Surrogate-model predictions (not calculations):

When rhombohedral AlBO$_3$ [R-3, No. 148] is calculated with an ML model of an optimally tuned hybrid with spin-orbit coupling, the predicted E$_{gap}$ is 10.31 eV.
When amorphous In21Se79 is calculated with ML-r2SCAN+rVV10 (remark: a learned potential made the glass), the gravimetric density is 4.95 g cm⁻³.
We ran ML-r2SCAN meta-GGA on tetragonal PdAlSi [I-42d, No. 122] and found that its bulk resistivity at room temperature is 12.4 uOhm cm.
When an oxygen vacancy in trigonal EuZnIO$_6$ [P312, No. 149] is calculated with ML-r2SCAN with HSE06 band edges (remark: further charges may be stable), the charge-state transition level (-/0) referenced to the VBM is 2.35 eV.
We ran ML-HSE06+D3 on Pd4Te3 [Pnma] and found that its predicted E$_{gap}$ is 0.00 eV.
When orthorhombic Zr$_2$Sb [Cmmm, No. 65] is calculated with ML-r2SCAN meta-GGA, the heat of formation is -0.70 eV/atom.
When TeO$_2$-GeO$_2$ glass (molar ratio 84:16) is calculated with ML-r2SCAN+rVV10 (remark: a learned potential made the glass), the formation energy per atom is -1.19 eV/atom.
We ran ML-r2SCAN meta-GGA on Mn3GeP25Ir3Au [Imma] and found that its direction-averaged phonon thermal conductivity of the isotopically pure crystal at 300 K from the Boltzmann transport equation with r2SCAN is 7.0 W/(m·K).
We ran an ML model of a learned potential on Ge$_{54}$S$_{43}$Ga$_3$ glass and found that its specific mass is 3.80 g cm⁻³.
We ran ML-r2SCAN+rVV10 with HSE06 band edges on the AlGaAs$_2$(100) (P-4m2) [zincblende (110)]/CdSe(110) (F-43m) heterointerface and found that its hole barrier from the film into the substrate is 0.87 eV.
When the (10-10) facet of hexagonal MgPd$_3$Au$_3$ [P6$_3$/m, No. 176] is calculated with ML-RPBE, the E$_{ad}$ of N using RPBE is 1.79 eV.
When triclinic C$_{14}$H$_{14}$CdO$_8$ [P-1, No. 2] is calculated with ML-r2SCAN+rVV10, the hole mass is 8.8 m_e.
We ran ML-r2SCAN+rVV10 on amorphous Hf30Y28Ga26Pt16 oxide (remark: a learned potential made the glass) and found that its gravimetric density is 7.18 g cm⁻³.
We ran ML-r2SCAN+rVV10 on N-terminated TaN(11−21) (ε-TaN structure) with a Rh(111) overlayer (remark: this method failed a lab check) and found that its work of separation W$_{sep}$ is 3.50 J/m^2.
When trigonal Ti$_{10}$Sn$_2$C$_9$ [P-3m1, No. 164] is calculated with ML-vdW-DF-cx, the predicted E$_{gap}$ is 0.00 eV.
We ran ML-r2SCAN meta-GGA on tetragonal Sc$_2$MgTiO [P4/mmm, No. 123] and found that its heat of formation is -1.24 eV/atom.
When an YB$_2$(10-11) (P6/mmm)/MoTe$_2$(0001) (P6$_3$/mmc) Schottky contact is calculated with ML-r2SCAN+rVV10 with HSE06 band edges (remark: this method failed a lab check), the φ$_{Bn}$ is 0.27 eV.
When TiO$_2$-Ta$_2$O$_5$ glass (molar ratio 91.3:8.7) is calculated with ML-r2SCAN+rVV10 (remark: a learned potential made the glass), the Young's modulus of elasticity is 117 GPa.
When Hf$_{0.38}$La$_{0.33}$Zr$_{0.29}$O$_{0.73}$N$_{0.73}$ glass is calculated with ML-r2SCAN+rVV10 (remark: a learned potential made the glass), the Young's modulus of elasticity is 115 GPa.
When a neutral scandium vacancy in tetragonal ScGa$_3$ [I4/mmm, No. 139] (μ_Sc at the Sc-rich limit) is calculated with ML-r2SCAN meta-GGA, the E$_f$ is 2.36 eV.
We ran ML-r2SCAN meta-GGA on Lu2OS2 [Cmc21] and found that its hole mass is 0.91 m_e.
When Y2CuZrO6 [Cm] is calculated with ML-r2SCAN meta-GGA, the effective mass of electrons is 4.8 m_e.
When a neutral oxygen vacancy in triclinic SrV$_2$(Mn$_2$O$_7$)$_2$ [P-1, No. 2] (μ_O at the O-rich limit) is calculated with ML-r2SCAN+U, the E$_f$ is 1.90 eV.
When the (0001) surface of GaSiTe [R-3m] is calculated with an ML model of the study of adsorption in HSE06+D4 (starting from r2SCAN's structures), the H adsorption energy (HSE06+D4) is 1.95 eV.